Estimates from a network trained on simulations for materials that may not exist (not calculations).

At the ML-r²SCAN+rVV10 level, HfNiS3 (P-31c) shows a hole effective mass of 0.99 m_e.

According to ML-r²SCAN+rVV10, single-layer BiOCl in contact with graphite has an unrelaxed W_sep of 0.25 J/m^2.

According to ML-r2SCAN meta-GGA, a Hf3Sn gate on amorphous SiO2 (remark: a learned potential made the glass; this method failed a lab check) has an effective metal work function of 4.04 eV.

According to ML-r²SCAN with HSE06 band edges, Bi_Mg in MgBi4O8 (P1) (under the most favorable growth conditions for the defect) (remark: further charges may be stable) has a defect formation energy E^f for a mid-gap Fermi level of 0.09 eV.